Machine-learning estimates for materials that may not exist (not first-principles results).

Mn4Pd3Rh (space group P4/mmm, #123)
functional: ML-r2SCAN
transverse sound speed: 2.75 km/s

Fe12Ge3O22 (space group C2/c, #15), (100) face
functional: ML-r2SCAN+U
predicted gap at face: 0.74 eV